Values estimated by a neural network for known or invented materials (not calculations).

* Ta(110) on NbSi2(11−21) (C40 structure): ML-r2SCAN+rVV10 (remark: this method failed a lab check) interfacial work of separation 4.48 J m⁻²
* CuPd(110) in contact with Al-terminated V2AlC(0001): ML-r2SCAN+rVV10 (remark: this method failed a lab check) interfacial work of separation 3.98 J m⁻²
* Na(110) in contact with Nb2O5(100): ML-r2SCAN+rVV10 (remark: this method failed a lab check) interfacial work of separation 1.32 J m⁻²
* Ti(0001) on Y-ended YB2(0001) (aluminium diboride structure): ML-r2SCAN+rVV10 (remark: this method failed a lab check) interfacial work of separation 3.19 J m⁻²